Surrogate-model predictions

[ML-r2SCAN+rVV10] I-42d CuGaS2(110) on Pbcn Rh2S3(010): W_sep = 0.7 J m-2
[ML-r2SCAN+rVV10] film of iridium oxide (100) on tantalum disilicide (10-10): W_sep = 4.11 J m-2